However they are worded, all statements below give machine-learned estimates of the named method's results, not calculations or measurements. Some random noise has been added.

If ML-estimated r2SCAN is used for interstitial Mn at the interface of Si(111) with an overlayer of V3Ge (remark: an idealized interface), the resulting segregation energy per atom (most stable interface position minus a position inside the semiconductor) is -3.2 eV.
ML-estimated r2SCAN | one Ta atom in an interstitial position at the Si(111) face beneath a layer of TaB2 (AlB2 type) (remark: an idealized interface) | segregation energy | -2.4 eV
The ML-estimated r2SCAN functional places the bulk-to-interface transfer energy (dopant energy at the best interface site minus that in the semiconductor) for Se at a site normally held by Si located at the Si(001)/Zr3In boundary (remark: an idealized interface) at -3.2 eV.
In this work, the pair stabilization energy (energy saved by combining two neutral defects into a neutral complex) for an interstitial Au atom as a nearest neighbour of P occupying one Si site in SiGe (F-43m) at the ML-estimated HSE06 level is 0.79 eV.
Evaluating the work of separation after relaxation for Pt(001) on Pd-ended PdCoO2(0001) (delafossite structure) with 4.9e14 atoms/cm² of Cl between them (remark: not checked against measurements) with ML-estimated r2SCAN gives about 0.4 J/m².
[ML-estimated HSE06] The pairing energy (isolated neutral defects minus neutral pair, positive if bound) for Ni at an interstitial site and Ag substituting for Ge in adjacent positions in the SiGe lattice is 1.4 eV.
Modelling the In(101)/C-ended ζ-Fe2N-type W2C(110) interface after the addition of Cl at a dose of 6.3e14 cm^-2 (remark: not checked against measurements) with ML-estimated r2SCAN, one finds that the interfacial work of separation is 0.64 J/m2.
ML-estimated HSE06 puts the neutral-interstitial binding energy for one Au atom in an interstitial position held at a single As4V defect in germanium at about 3.3 eV.
At the ML-estimated r2SCAN+rVV10 level, the work of separation for Sn(100) deposited over H impurities at 3.2e14 cm⁻² on Mo-ended SrMoO3(001) (cubic perovskite structure) (remark: this method has passed no lab check, and failed one on pairs that react) is 0.9 J/m².
With the ML-estimated r2SCAN functional, the bulk-to-interface segregation energy for an extra S atom between lattice sites at the interface that SiGe(001) forms with VSi2 (remark: an idealized interface) works out to about -2.79 eV.
This section concerns substitutional Y on the Ge site immediately neighbouring Zr at an interstitial site in SiGe, ordered as zinc blende (the real alloy is random), whose pair dissociation energy (energy needed to split the neutral pair into isolated neutral defects) in ML-estimated HSE06 is about 2.4 eV.
